Approximate values from a learned model for known or invented materials (not simulated directly)

When V(110) on C(110) (diamond structure) is calculated with ML-r²SCAN+rVV10 with HSE06 band edges, the electron barrier is 4.02 eV.
We ran an ML model of a dielectric-dependent hybrid+SOC on the KNbxSb1−xO3 (x = 0.5)/LaInO3 heterojunction, (001) orientation, at the in-plane lattice constant of Y0.5Bi0.5Sc0.75Lu0.25O3 (remark: this method failed a lab check) and found that its electron barrier from the first layer into the second is 0.97 eV.
When In0.8125Ga0.1875As/In0.875Ga0.125P on GaAs(001) is calculated with ML-HSE06+SOC (remark: this method failed a lab check), the hole barrier from the first layer into the second is 0.61 eV.
We ran ML-r²SCAN+rVV10 with HSE06 band edges on the PdAs2(100)/InP(110) interface (remark: this method failed a lab check) and found that its electron barrier is 0.49 eV.
When K5Be2P3 (1 1 0) [F-43m, No. 216] is calculated with ML-r²SCAN+rVV10, the surface energy is 0.42 J/m².
When amorphous aluminum magnesium silicon oxide (Mg/(Al+Mg+Si) = 0.17, Si/(Al+Mg+Si) = 0.05) is calculated with ML-DFT (r2SCAN) (remark: a learned potential made the glass), the estimated gap with tail states is 3.98 eV.
When CaPd2P [Fm-3m, No. 225] is calculated with ML-DFT (r2SCAN), the estimated band gap is 0.00 eV.
When a-B–O (95 at.% B and 5 at.% O, ρ = 2.285 g/cm³) is calculated with ML-DFT (r2SCAN) (remark: a learned potential made the glass), the static dielectric constant is 15.9.
We ran an ML model of a learned potential on a-Ge–As–Te–S (26 at.% Ge, 30 at.% As, 30 at.% Te and 14 at.% S) and found that its density is 4.68 g/cm³.
When P63/mmc Ti3Al(10-10) on F-43m AlAs(111)A is calculated with ML-r²SCAN+rVV10 (remark: this method failed a lab check), the work of separation is 2.57 J/m².
We ran ML-hybrid DFT (HSE06) on a-Ga–Ge–Se (20 at.% Ga, 33 at.% Ge and 47 at.% Se) (remark: a learned potential made the glass) and found that its estimated gap without tail states is 1.99 eV.
We ran ML-r²SCAN+rVV10 on As26H22N6 [P-1, No. 2] and found that its shear modulus is 5.5 GPa.
When a TaGe2 contact to CdTe(001) is calculated with ML-DFT (r2SCAN), the interface energy is 1.24 J/m².
We ran ML-DFT (r2SCAN) on Hf2Pd9Ag [P4/mmm, No. 123] and found that its plasma frequency is 3.85 eV.
When K3Mo2O6F3 [P6_3/mmc, No. 194] is calculated with ML-hybrid DFT (HSE06), the estimated band gap is 5.21 eV.
When K3Cu2F7 (0 0 1) [Ccce, No. 68] is calculated with ML-DFT (r2SCAN), the surface energy is 0.38 J/m².